# A fitted model's guesses for known or invented materials (not simulated directly)

ML-DFT (r2SCAN) predicts that FePd14V(212) surface (P4/mmm, tetragonal) has an E_surf of 1.72 J/m2. ML-DFT (r2SCAN) predicts that Si5Y2 (Pmmn, orthorhombic) has a shear modulus G of 59 GPa. ML-r²SCAN+rVV10 gives a neutral Se vacancy in CsLiSe (P4/nmm) (Se-rich) a defect formation enthalpy ΔHf of 4.85 eV. ML-DD-RSH-CAM predicts that the N vacancy (VN) in Al2CdN4Sn (Pc, monoclinic) (remark: further charges may be stable) has a (+1/0) charge transition level above the VBM of 3.06 eV. ML-DFT (r2SCAN) predicts that L12 Rh3V (remark: without LO-TO splitting) has a highest phonon wavenumber at q = 0 (without LO–TO splitting) of 230 cm-1. ML-hybrid DFT (HSE06) gives Al on Cu's site in CuSO4 (Pnma) (remark: further charges may be stable) a (0/−1) charge transition level above the VBM of 3.54 eV. ML-r²SCAN+rVV10 with HSE06 band edges gives GeAsSe(001) covered by SrPd2(110) (remark: this method failed a lab check) an n-type Schottky barrier of 1.02 eV. ML-r²SCAN+rVV10 predicts that amorphous Hf60Mo40 oxide (remark: a learned potential made the glass) has a formation energy per atom of -3.08 eV per atom. ML-r²SCAN with HSE06 band edges predicts that an As-on-Mn antisite (AsMn) in As2BaFeMn (I-4m2, tetragonal) (in the growth limit that most favours this defect) (remark: further charges may be stable) has a ΔHf (EF = E_VBM + Eg/2) of 1.73 eV. ML-DFT (r2SCAN) predicts that AlAuBa2N (P4/mmm, tetragonal) has a predicted electronic band gap of 0.00 eV. ML-DFT (r2SCAN) predicts that AlAuHf4N2(10-11) surface (P-6m2, hexagonal) has an E_surf of 1.90 J/m2. ML-DFT (r2SCAN) gives a single sulfur impurity atom in Ag an E_sol relative to the pure solute element of 0.40 eV. ML-r²SCAN+rVV10 predicts that Fe(110) on CaSb2O6(11-20) (remark: this method failed a lab check) has a work of separation (WoS) of 2.90 J/m2. ML-DFT (r2SCAN) predicts that ZrO2 with a Ti3Au metal gate (remark: a learned potential made the glass; this method failed a lab check) has a metal gate effective work function of 3.80 eV. ML-hybrid DFT (HSE06) predicts that ThTe5 (Cmcm) has a predicted electronic band gap of 0.03 eV. ML-DFT (r2SCAN) predicts that a-P0.56S0.31Se0.13 (remark: a learned potential made the glass) has a static relative permittivity of 7.7.